Q: What does ML-r2SCAN+rVV10 give for Al₆V(0001) surface (space group R-3)?
A: The E_vac − EF is 4.20 eV.

Q: What does ML-r²SCAN give for HfSc₂P(130) surface (space group Cmcm)?
A: The E_vac − EF is 3.59 eV.